Surrogate-model predictions

| formula | theory | remark | work of separation per unit area [J m⁻²] |
|---|---|---|---|
| BiVO4 (010) [C2/c] covered by Cu (100) [Fm-3m] | ML-estimated r2SCAN+rVV10 | this method failed a lab check: work of separation | 1.23 |
| PdP2O6 (010) [Pmna] covered by CrSi2 (10-10) [P6_222] | ML-estimated r2SCAN+rVV10 | - | 1.45 |
| Pnma TiSi(210) on I41/amd Zr9S2(001) | ML-estimated r2SCAN+rVV10 | - | 3.16 |
| Ba2BiSbO6 (01-12) [R-3] covered by SrCl2 (111) [Fm-3m] | ML-estimated r2SCAN+rVV10 | - | 0.51 |
| ZrN (100) [Fm-3m] covered by V2AlC (0001) [P6_3/mmc] | ML-estimated r2SCAN+rVV10 | - | 2.84 |
| SmRh (110) [Pm-3m] covered by SrTl (110) [Pm-3m] | ML-estimated r2SCAN+rVV10 | - | 1.67 |
| Nb3Se4 (10-10) [P6_3/m] covered by YSi2 (11-20) [P6/mmm] | ML-estimated r2SCAN+rVV10 | - | 1.28 |
| Zn2V2O7 (021) [C2/m] covered by YPt2 (110) [Fd-3m] | ML-estimated r2SCAN+rVV10 | this method failed a lab check: work of separation | 2.11 |